Surrogate-model predictions

Within surrogate r2SCAN+rVV10, a film of TmMg(100) (Pm-3m) on YRh<sub>2</sub>(111) (Fd-3m) is found to have a work of separation of 3.27 J m⁻².
a film of Cu(100) (Fm-3m) on CdBr<sub>2</sub>(0001) (P6<sub>3</sub>mc) was studied in surrogate r2SCAN+rVV10 (remark: this method failed a lab check: work of separation), where its work of separation equals 0.37 J m⁻².
Within surrogate r2SCAN+rVV10, a film of NbAu<sub>2</sub>(10-11) (P6/mmm) on MgSb<sub>2</sub>O<sub>6</sub>(100) (P4<sub>2</sub>/mnm) (remark: this method failed a lab check: work of separation) is found to have a work of separation of 2.65 J m⁻².
Within surrogate r2SCAN+rVV10, a film of Mo<sub>3</sub>Ge(110) (Pm-3n) on ScSi(010) (Cmcm) is found to have a work of separation of 3.69 J m⁻².
R-3m HgIn(10-14) on Pm-3m ThTe(110) was studied in surrogate r2SCAN+rVV10, where its work of separation equals 1.39 J m⁻².
Within surrogate r2SCAN+rVV10, a film of TmIn<sub>3</sub>(111) (Pm-3m) on Nb(100) (Im-3m) is found to have a work of separation of 2.82 J m⁻².
Within surrogate r2SCAN+rVV10, Pb(111) on Li2CO3(001) (zabuyelite structure) (remark: this method failed a lab check: a work of adhesion's change between two substrates) is found to have a work of separation of 0.31 J m⁻².
Pm-3m ScAl3(110) on Pm-3m VIr3(100) was studied in surrogate r2SCAN+rVV10, where its work of separation equals 4.62 J m⁻².